Neural-network predictions for possibly hypothetical materials (not first-principles results)

formula; theory; remark; result
P-421m AgYTe2(001) on P-6c2 BaTiSi3O9(11-20); ML-r2SCAN+rVV10; this method failed a lab check; work per unit area to separate the interface into two free surfaces 0.91 J/m2
Fe63Si28C9 glass; ML-r2SCAN meta-GGA; a learned potential made the glass; formation energy per atom 0.02 eV atom⁻¹
a-SiO2 with a Ni3Zr metal gate; ML-r2SCAN meta-GGA; a learned potential made the glass; work per unit area to separate the interface without relaxation 1.35 J/m2
cubic yttrium antimonide (100)/brownmillerite barium indate (100); ML-r2SCAN+rVV10; this method failed a lab check; work per unit area to separate the interface into two free surfaces 1.98 J/m2